Properties predicted by machine learning for real and hypothetical materials (not simulated directly)

According to ML-RPBE, a (110) slab of zirconium ruthenium germanide (ZrRu$_4$Ge$_2$) (P4$_2$/mnm, no. 136) has a RPBE-calculated nitrogen adsorption energy ΔE_N* of -0.71 eV.

According to ML-r2SCAN+rVV10, amorphous Mg55Ta45 oxide (remark: a learned potential made the glass) has a modulus of elasticity of 114 GPa.

At the ML-r2SCAN level, Sc$_3$Ag$_3$PdPt$_2$O$_{12}$ (P4$_2$/m, no. 84) shows a shear modulus μ of 45.7 GPa.

At the ML-r2SCAN+D3 level, As$_{39}$Te$_{19}$Se$_6$S$_{36}$ glass (at.%) (remark: a learned potential made the glass) shows an energy of formation per atom of 0.00 eV per atom.

At the ML-r2SCAN+rVV10 level, amorphous P0.74Mg0.26O0.804N0.871 (remark: a learned potential made the glass) shows a modulus of elasticity of 128 GPa.

According to ML-r2SCAN+rVV10, a (110) slab of calcium monoaluminate (CaAl$_2$O$_4$) (Pnma, no. 62) has a surface energy γ of 2.01 J/m^2.

At the ML-r2SCAN level, the As$_5$O$_6$(11-23) surface (P6$_3$/mcm, no. 193) shows an E$_{vac}$ − E$_F$ of 4.56 eV.

According to ML-r2SCAN+U, barium copper tungsten oxide (Ba$_3$Cu$_3$W$_2$O$_{12}$) (P3$_1$21, no. 152) has a bulk modulus K of 110 GPa.